Machine-learning estimates, not calculations

LuPd(111) [Pm3̄m] grown on ScTe(101̄0) [P6₃/mmc] | ML-predicted r2SCAN+rVV10 | ideal work of separation 1.1 J m-2
Tl(0001) on X1 oxyorthosilicate-type La₂SiO₅(100) | ML-predicted r2SCAN+rVV10 (remark: this method failed a lab check: a work of adhesion's change between two substrates) | ideal work of separation 0.6 J m-2
Fm-3m Rh2P(110) on P4/nmm ThOS(001) | ML-predicted r2SCAN+rVV10 (remark: this method failed a lab check: work of separation) | ideal work of separation 1.2 J m-2
Er(0001) [P6₃/mmc] grown on BaCeO₃(001) [Pnma] | ML-predicted r2SCAN+rVV10 (remark: this method failed a lab check: work of separation) | ideal work of separation 2.8 J m-2
Pm-3m SrMg(100) on P21/m Pt6Si5(001) | ML-predicted r2SCAN+rVV10 | ideal work of separation 3 J m-2
I41/a SrWO4(001) on P-3m1 BaMg2As2(0001) | ML-predicted r2SCAN+rVV10 | ideal work of separation 0.7 J m-2
LaSn₃(111) [Pm3̄m] grown on Al(100) [Fm3̄m] | ML-predicted r2SCAN+rVV10 | ideal work of separation 1.4 J m-2
Ti(101̄1) [P6₃/mmc] grown on InS(101) [Pnnm] | ML-predicted r2SCAN+rVV10 (remark: this method failed a lab check: work of separation) | ideal work of separation 3.5 J m-2
K(110) on Fe2P-type Pd₂Si(0001) | ML-predicted r2SCAN+rVV10 (remark: this method has passed no lab check, and failed one on pairs that react) | ideal work of separation 1.3 J m-2
Fm-3m Ag(110) on I-42d AgGaSe2(101) | ML-predicted r2SCAN+rVV10 (remark: this method failed a lab check: work of separation) | ideal work of separation 1.2 J m-2
VH₂(111) [Fm3̄m] grown on In(101) [I4/mmm] | ML-predicted r2SCAN+rVV10 | ideal work of separation 1.1 J m-2
P-3m1 SrMg2Sb2(10-11) on Pnnm CaBr2(100) | ML-predicted r2SCAN+rVV10 | ideal work of separation 0.3 J m-2
Cmce P(010) on P-3m1 SrMg2As2(0001) | ML-predicted r2SCAN+rVV10 | ideal work of separation 0.6 J m-2
Pm-3n W(110) on Fd-3m Y2Ti2O7(110) | ML-predicted r2SCAN+rVV10 (remark: this method failed a lab check: work of separation) | ideal work of separation 2 J m-2
Sc(0001) on Si-ended A15-type Mo₃Si(110) | ML-predicted r2SCAN+rVV10 (remark: this method has passed no lab check, and failed one on pairs that react) | ideal work of separation 3.8 J m-2
MgH₂(100) [P4₂/mnm] grown on GaO₂H(100) [Pnma] | ML-predicted r2SCAN+rVV10 | ideal work of separation 1.6 J m-2